Estimates for ideal, clean interfaces

Compound, Functional, Remark, Work of separation [J/m²]
Cmcm FeAl6(001)/Cmcm CaPtO3(010) stack, ML-predicted r²SCAN+rVV10, this method failed a lab check: work of separation, 5.29
P6_3/mmc manganese antimonide (10-10)/Pnma PbBi2S4(001) stack, ML-predicted r²SCAN+rVV10, this method failed a lab check: work of separation, 1.1
P63/mmc Co(10-10) on Fd-3m MgIn2S4(100), ML-predicted r²SCAN+rVV10, this method failed a lab check: work of separation, 1.67
Cmcm TiSi2(021) on Pm-3m CoGa(110), ML-predicted r²SCAN+rVV10, -, 2.77